# Values estimated by a neural network

Task: estimate the ML-r²SCAN+rVV10 result for Sn3Se3S (Cmcm).
Answer: elastic constant (C33) 67 GPa

Task: estimate the ML-r2SCAN result for Zn3Au4Mn (P4/mmm, No. 123).
Answer: Young's modulus 68 GPa

Q: What does ML-r2SCAN give for Rh5AuLa8 (I-4, No. 82)?
A: The highest plasma frequency is 1.8 eV.

Task: estimate the ML-r²SCAN+rVV10 result for Pt (111)/anti-rutile-structured Ti2N (101).
Answer: spacing 1.9 Å

Task: estimate the ML-r²SCAN shifted to the HSE06 gap result for ZrRhNaO4 (Imma, No. 74).
Answer: efficiency of an ideal solar cell 0.5 μm thick by direct absorption 1 %

Task: estimate the ML-r²SCAN+rVV10 result for HgCs2SeBr2 (Cmc21, No. 36).
Answer: volume 39 Å³/atom

Task: estimate the ML-r2SCAN result for Mn3Mg2Zr (P-3m1, No. 164).
Answer: Poisson ratio 0.23

Task: estimate the ML-r²SCAN+rVV10 result for Er2SiBr2 (P-3m1, No. 164).
Answer: absorption of a small sphere in water (400 to 700 nm) 13 μm²/μm³